crystal	space group	method	transverse sound speed [km/s]
CoBi	P6$_{3}$/mmc, hexagonal	ML-r2SCAN	1.94
SrPtP2	Cmcm	ML-r2SCAN	2.46
CsFeMoO$_{5}$	Cmcm, orthorhombic	ML-r2SCAN	1.83
Ba3YFe4	P4/mmm	ML-r2SCAN	1.52
K3Sc2(PO4)3	Cc	ML-r2SCAN	3.80
Cs$_{4}$Ge$_{2}$Te$_{5}$	P$\bar{1}$, triclinic	ML-r2SCAN+rVV10	1.25
P2TeS6	R3	ML-r2SCAN+rVV10	1.95
Sr$_{5}$YGa$_{2}$Ag	P4mm, tetragonal	ML-r2SCAN	1.92
Cu$_{3}$W$_{2}$O$_{9}$	Pnma, orthorhombic	ML-r2SCAN	2.23
Sc2Ru3Al2	C2/m	ML-r2SCAN	3.18
Ca$_{2}$Pb	Pnma, orthorhombic	ML-r2SCAN	1.97
AgPtSbO$_{4}$	Imma, orthorhombic	ML-r2SCAN	1.80
Sr3Ti10Co3N17	P21	ML-r2SCAN	4.06
Au4Ga3Sb3	Pmm2	ML-r2SCAN	1.30
La$_{4}$Y$_{5}$Sc$_{2}$	C2/m, monoclinic	ML-r2SCAN	1.97
V$_{3}$Fe$_{6}$SiGe$_{2}$	Cmc2$_{1}$, orthorhombic	ML-r2SCAN	3.44
GaCaRh$_{2}$In	Imm2, orthorhombic	ML-r2SCAN	2.26
SrAgPS4	I-4	ML-r2SCAN+rVV10	1.67
Bi$_{4}$Cr$_{2}$O$_{9}$	P$\bar{3}$c1, trigonal	ML-r2SCAN+U	2.20
Ca$_{3}$Ni$_{15}$Pd$_{4}$Pt$_{4}$	I$\bar{4}$m2, tetragonal	ML-r2SCAN	2.53
SrSnAuGe$_{2}$	I$\bar{4}$m2, tetragonal	ML-r2SCAN	1.45
La$_{2}$BC$_{4}$	Ibam, orthorhombic	ML-r2SCAN	3.16
CaY10IrPd3O9	P-31c	ML-r2SCAN	3.05
Ba$_{2}$La$_{3}$Zn$_{2}$	R3m, rhombohedral	ML-r2SCAN	1.48
Y$_{8}$Ga$_{6}$CoAg$_{3}$Rh$_{2}$	P1, triclinic	ML-r2SCAN	2.26
GeTiCuIn	P4mm, tetragonal	ML-r2SCAN	2.70
Ca$_{2}$Ir$_{6}$P$_{5}$	I4/mmm, tetragonal	ML-r2SCAN	2.74
Ca$_{2}$ZnAl$_{7}$	P$\bar{4}$m2, tetragonal	ML-r2SCAN	3.56
YCaAg2	R-3m	ML-r2SCAN	1.87
ScGa$_{2}$Bi	P4/mmm, tetragonal	ML-r2SCAN	1.57
Y$_{2}$Ni$_{3}$IrGe$_{4}$	P$\bar{4}$m2, tetragonal	ML-r2SCAN	2.74
Sc$_{6}$OsP$_{2}$	P$\bar{6}$2m, hexagonal	ML-r2SCAN	3.21